Estimates for ideal, clean interfaces

compound, functional, remark, work of separation [J/m²]
trigonal HfTe2(0001)/δ-TaNi3(100) interface, ML-estimated r²SCAN+rVV10, -, 1.42
I4/mcm Ta2Si(112) on P63mc MgTe(10-10), ML-estimated r²SCAN+rVV10, this method failed a lab check: work of separation, 1.62
M'-type GdTaO4(010)/orthorhombic InS(010) interface, ML-estimated r²SCAN+rVV10, -, 0.63
P-43m Cu3TaTe4(100) on P63/mmc MgMoN2(10-12), ML-estimated r²SCAN+rVV10, -, 0.82
tetragonal CoPt(001)/cubic antiperovskite Ca3PN(100) interface, ML-estimated r²SCAN+rVV10, this method failed a lab check: work of separation, 2.27
tetragonal CoPt(100)/bixbyite Dy2O3(110) interface, ML-estimated r²SCAN+rVV10, this method failed a lab check: work of separation, 2.17
Ni(001)/C40-structured TaSi2(0001) stack, ML-estimated r²SCAN+rVV10, "this method has passed no lab check, and failed one on pairs that react", 5.15
P63/mmc Ti(10-10) on I4/m Zr5Te4(110), ML-estimated r²SCAN+rVV10, -, 2.29